Every entry in this file is a machine-learned estimate of what the listed functional would return, not a calculated or measured result. Some random noise has been added.

The ML-estimated HSE06 data give the interstitial trapping energy for the complex formed when Co at an interstitial site joins the vacancy-centred Zn4V cluster in Ge (Fd-3m) (remark: all defects neutral) as 1.4 eV.
Turning to Sr substituting for Ge next to interstitial C in SiGe, ordered as zinc blende (the real alloy is random), the ML-estimated HSE06 pair binding strength (energy by which the neutral pair lies below its separate neutral constituents) amounts to about 2.11 eV.
The predicted binding energy (separated minus paired, all defects neutral) for F on a host lattice site directly beside the Cd_Ge substitutional defect in germanium, using ML-estimated HSE06, is 1.85 eV.
For the La-on-Ge substitution with the C_i defect as its nearest neighbour in SiGe (F-43m) (remark: all defects neutral), the ML-estimated HSE06 pairwise binding energy is about 2.17 eV.
The short answer is that the ML-estimated HSE06 interstitial trapping energy (energy before capture minus energy after, neutral charge states throughout) for the Cl_i defect trapped by the dopant-decorated vacancy AsV in Si (Fd-3m) is about 4.04 eV.
With the ML-estimated HSE06 functional, the interstitial trapping energy for Ge containing an interstitial Pt atom attached to the C4V complex (remark: all defects neutral) works out to 1.84 eV.
ML-estimated HSE06 puts the pair dissociation energy (energy needed to split the neutral pair into isolated neutral defects) for the nearest-neighbour configuration of the W_i defect and one Pt atom in place of a host Ge atom in SiGe (F-43m) at 1.8 eV.
Based on ML-estimated HSE06, the neutral-pair binding energy for the 1NN complex of substitutional Li with a single Ga atom replacing Ge in Ge (Fd-3m) is estimated at 0.7 eV.
Using ML-estimated HSE06, we find that the pair binding energy (energy of the isolated neutral defects minus that of the neutral pair) for the Au-on-Ge substitution immediately neighbouring Mg at a site normally held by Ge in germanium is 1.1 eV.
For Ta at a site normally held by Si in the first coordination shell of Pt at an interstitial site in SiGe, ordered as zinc blende (the real alloy is random), ML-estimated HSE06 gives the defect-pair binding energy (all species neutral, positive for attraction) as 1.4 eV.
The binding energy (energy released when two neutral defects form a neutral pair) for Cu substituting for Si paired with an extra Mn atom between lattice sites at nearest-neighbour distance in SiGe, according to ML-estimated HSE06, is about 1.7 eV.
ML-estimated HSE06 predicts the binding energy (separated minus paired, all defects neutral) for the nearest-neighbour pair of vanadium substituting for Ge and a single Mn interstitial in SiGe (F-43m) to be 1.80 eV.
For Al substituting for Ge and the Li-on-Ge substitution in adjacent positions in the germanium lattice, we find the ML-estimated HSE06 neutral-state binding energy to be 0.53 eV.
ML-estimated HSE06 predicts the pair binding energy for the S_i defect adjacent to Nb occupying one Ge site in Ge (remark: all defects neutral) to be about 1.9 eV.
The ML-estimated HSE06 value of the defect-pair binding energy (all species neutral, positive for attraction) for the nearest-neighbour pair of P at a site normally held by Si and an interstitial O atom in SiGe, ordered as zinc blende (the real alloy is random) is 0.0 eV.
